Estimated by a model fitted to DFT

Crystal; Space group; System; Method; Remark; Result
4H-CSi; P6_3mc, no. 186; diffusion of Si-site N via Si vacancies, charge state +2; surrogate hybrid DFT (HSE06); -; migration barrier 7.06 eV
rutile GeO2; P4_2/mnm, no. 136; nearest-neighbor Mg_Ge–Be_Ge pair; surrogate hybrid DFT (HSE06); shallow levels aren't counted; (-/2-) defect level below the bottom of the conduction band 2.36 eV